About these data: all values are estimated by a machine-learned model of the named method and are neither calculated nor measured. Some random noise has been added.

For a film of Sc(0001) on B-terminated ZrB2(0001) (aluminium diboride structure) with 8.2e14 atoms/cm² of O at the interface (remark: this method has passed no lab check, and failed one on pairs that react), the relaxed work of separation (impurity left on the energetically preferred surface) expected from estimated r²SCAN+rVV10 is 7.2 J m⁻².
In the estimated DFT (r2SCAN) description of Ir(111) bonded to SrF2(110) (fluorite structure) with Ti impurities at 3.2e14 cm⁻² in between (remark: not checked against measurements), the relaxed work of separation is 1.64 J m⁻².
Based on estimated DFT (r2SCAN), the dopant segregation energy (best interface site relative to the semiconductor interior, negative if the interface is preferred) for Mo at an interstitial site at the interface that Si(111) forms with Rh2Si (Co2Si type) (remark: an idealized interface) is estimated at -1.92 eV.
Modelling substitutional Ni neighboring Au in an interstitial position in diamond (C) with estimated hybrid DFT (HSE06), one finds that the complex binding energy for neutral defects (isolated defects minus complex) is about 4.1 eV.
If you need the interstitial trapping energy (energy before capture minus energy after, neutral charge states throughout) for O at an interstitial site trapped by the vacancy-dopant cluster Te2V in Ge, estimated hybrid DFT (HSE06) gives 1.7 eV.
Estimated hybrid DFT (HSE06) predicts the E<sub>b</sub> (energy cost of separating the pair) for neutral defects for the complex formed by a nickel interstitial defect and a fluorine dopant on an antimony site in GaSb to be 1.9 eV.
In the estimated DFT (r2SCAN) description of Se on a host lattice site placed at the Re (hcp)-on-Si(110) interface (remark: an idealized interface), the interfacial dopant segregation energy is -1.94 eV.
Result for a single Fe interstitial where Sc2Sb meets SiGe(100) (remark: an idealized interface), estimated DFT (r2SCAN) level, interface segregation energy (lowest-energy interface site minus semiconductor bulk site): -2.68 eV.
As for one Ge atom in place of a host Si atom at an interface site in the TaS2/Si(100) stack (remark: an idealized interface), the segregation energy (negative when the best interface site is more stable than a site inside the semiconductor) with estimated DFT (r2SCAN) comes out at about 0.0 eV.
Within the estimated DFT (r2SCAN) approximation, the relaxed separation energy per unit area for a film of In(101) on LaGaO3(120) (orthorhombic perovskite structure) with a sheet density of 1.4e15 F atoms per cm² at the interface (remark: not checked against measurements) takes the value 1.4 J m⁻².
Using estimated hybrid DFT (HSE06), we find that the pairing energy (energy released on pairing) for neutral pair from neutral constituents for the complex formed by a Si vacancy and a N atom occupying a Si lattice site in zinc-blende Si0.5Ge0.5 (F-43m, ordered alloy phase) is 0.9 eV.
With exchange and correlation described by estimated DFT (r2SCAN), the relaxed separation work for an overlayer of Ru(0001) on B-terminated HfB2(0001) (aluminium diboride structure) with 10.1 O atoms per square nanometre at the buried interface (remark: not checked against measurements) is 0.8 J m⁻².
The estimated DFT (r2SCAN) functional places the dopant segregation energy for Cr at an interstitial site located at the Si(100)/amorphous Ta0.9Nb0.1O2.5 boundary (remark: an idealized interface; a learned potential made the glass) at -0.2 eV.
The estimated hybrid DFT (HSE06) value of the binding energy (positive if they attract) (between neutral defects) for the Ruᵢ-Br_O associate in HfO₂ (Pca2₁) is -0.8 eV.
With the estimated hybrid DFT (HSE06) functional, the association energy (> 0 is attractive) for neutral pair from neutral constituents for Au at a substitutional site complexed with Zr at a substitutional site in diamond cubic Si works out to 1.2 eV.
In the case of a vacancy–platinum defect pair (V_Si–Pt_Ge) in zincblende SiGe (F-43m, cubic, an ordered alloy), the binding energy E_b (positive = bound) for neutral pair from neutral constituents from estimated hybrid DFT (HSE06) is 1.8 eV.
